Machine-learning estimates, not calculations

When a Mg–Ga defect pair (Mg_Zn–Ga_Zn) in ZnO is calculated with ML-predicted HSE06, the association energy for Ga_Zn[1+] + Mg_Zn[0] ⇌ (Ga_Zn-Mg_Zn)[1+] (positive = bound) is -0.02 eV. When a Na–B defect pair (Na_Al–B_Al) in AlN is calculated with ML-predicted HSE06, the association energy for B_Al[0] + Na_Al[1−] ⇌ (B_Al-Na_Al)[1−] (positive = bound) is 0.82 eV.